These calculated values have been blurred a little, so none is exact

wurtzite GaN, Sc–Ga complex (Sc_Ga–Gaᵢ) by approximate HSE06 (remark: Sc_Ga–Ga_i(+3) has rearranged away from the named sites; Sc_Ga–Ga_i(+1) has rearranged away from the named sites) => transition level above valence band (+3/+1) 2.58 eV
C (Fd-3m), P on C's site next to interstitial C by approximate HSE06 (remark: P_C–C_i(+1) is lower with its parts further apart; the host may rearrange around P_C–C_i(-1)) => transition level above valence band (+1/-1) 2.26 eV
InGaZnO4 (P2/m), Al on Ga's site next to interstitial O, an ordered alloy by approximate HSE06 => transition level above valence band (+1/0) 0.7 eV
diamond cubic Si (Fd-3m), As on Si's site next to interstitial Ni by approximate HSE06 (remark: As_Si–Ni_i(0) is lower with its parts further apart) => transition level above valence band (+1/0) 1.22 eV
3C-SiC (F4̄3m, No. 216), P–vacancy complex (PSi–VSi) by approximate HSE06 (remark: P_Si–v_Si(+1) can rearrange into a lower defect; P_Si–v_Si can rearrange into a lower defect) => transition level above valence band (+1/0) 0.87 eV
sapphire (Al₂O₃), La–vacancy complex (LaAl–VAl) by approximate HSE06 (remark: La_Al–v_Al(+2) can rearrange into a lower defect; the host may rearrange around La_Al–v_Al(+2); La_Al–v_Al(0) can rearrange into a lower defect; the host may rearrange around La_Al–v_Al(0); La_Al–v_Al can rearrange into a lower defect) => transition level above valence band (+2/0) 0.8 eV
wurtzite AlN, Mg–Mg complex (MgAl–MgAl) by approximate HSE06 => transition level above valence band (-1/-2) 2.15 eV
α-quartz SiO2 (P3221), Hf on Si's site next to interstitial F by approximate HSE06 (remark: Hf_Si–F_i(+1) can rearrange into a lower defect; the host may rearrange around Hf_Si–F_i(0); Hf_Si–F_i can rearrange into a lower defect; the host may rearrange around Hf_Si–F_i(+1)) => transition level above valence band (+1/0) 0.85 eV